Surrogate-model predictions

tetragonal Sn(100) grown on hexagonal ScB2(11-20) / ML-predicted r²SCAN+rVV10 / interface separation energy: 2.24 J/m2
cubic CoSi(111) grown on trigonal MgCl2(0001) / ML-predicted r²SCAN+rVV10 (remark: this method failed a lab check: work of separation) / interface separation energy: 0.67 J/m2
orthorhombic Zr3AlN(001) grown on orthorhombic Au2O3(100) / ML-predicted r²SCAN+rVV10 (remark: this method failed a lab check: work of separation) / interface separation energy: 6.6 J/m2
Fm-3m Cu(111) on C2/m TaAs2(10-1) / ML-predicted r²SCAN+rVV10 / interface separation energy: 1.98 J/m2
tetragonal Ta3B2(110) grown on bcc Mo(110) / ML-predicted r²SCAN+rVV10 / interface separation energy: 6.83 J/m2
cubic Ta3Al2C(110) grown on CsCl-type TbZn(110) / ML-predicted r²SCAN+rVV10 / interface separation energy: 3.26 J/m2
P63/mmc TlInS2(0001) on P-421m BaS3(101) / ML-predicted r²SCAN+rVV10 / interface separation energy: 0.39 J/m2
scheelite-structured CaWO4(001)–Y(0001) interface / ML-predicted r²SCAN+rVV10 (remark: this method failed a lab check: a work of adhesion's change between two substrates) / work of interfacial separation per unit area: 1.75 J/m2
cubic ScAl3(100) grown on α-Pt2Si(112) / ML-predicted r²SCAN+rVV10 / interface separation energy: 3.42 J/m2
P-6m2 MoP(10-10) on Fm-3m BaF2(110) / ML-predicted r²SCAN+rVV10 (remark: this method failed a lab check: work of separation) / interface separation energy: 0.36 J/m2
fcc Au(110) grown on pyrite-type PdAs2(110) / ML-predicted r²SCAN+rVV10 / interface separation energy: 2.06 J/m2
molybdenum disilicide-structured WSi2(110)–NiAl(110) interface / ML-predicted r²SCAN+rVV10 (remark: this method has passed no lab check, and failed one on pairs that react) / work of interfacial separation per unit area: 3.42 J/m2
tetragonal TiAl3(001) grown on C15 LuIr2(111) / ML-predicted r²SCAN+rVV10 / interface separation energy: 4.6 J/m2
β′-NbRu(111) grown on orthorhombic KAuO2(010) / ML-predicted r²SCAN+rVV10 (remark: this method failed a lab check: work of separation) / interface separation energy: 1.27 J/m2
bcc Ta(100) grown on hexagonal BN(0001) / ML-predicted r²SCAN+rVV10 (remark: this method failed a lab check: work of separation) / interface separation energy: 0.77 J/m2
Y-terminated aluminium diboride-structured YB2(11−21)–CoAl(110) interface / ML-predicted r²SCAN+rVV10 (remark: this method has passed no lab check, and failed one on pairs that react) / work of interfacial separation per unit area: 1.89 J/m2